Values estimated by a neural network for known or invented materials

Mg12Zr6O11 [P4/ncc] by ML-DFT (r2SCAN) => ΔEf -2.23 eV atom⁻¹